Estimates for ideal, clean interfaces

interface between Ni(111) and MgSiN2(100); surrogate r²SCAN+rVV10 (remark: this method failed its lab check); interfacial cleavage energy 2.39 J/m2
film of CuAu3(110) [Pm-3m] on CuInS2(103) [I-42d]; surrogate r²SCAN+rVV10 (remark: this method failed a lab check: work of separation); work of separation (WoS) 1.56 J/m2
P21 Te2O5(100) on P63/mmc MoTe2(0001); surrogate r²SCAN+rVV10; work of separation (WoS) 0.35 J/m2
Pm-3m MgAg(110) on Cmc21 Ca3Ti2O7(100); surrogate r²SCAN+rVV10 (remark: this method failed a lab check: work of separation); work of separation (WoS) 1.08 J/m2